According to ML-r2SCAN+rVV10, Tl2CdBr8 (thallium cadmium bromide) (space group No. 12) has an E_form of -0.69 eV/atom.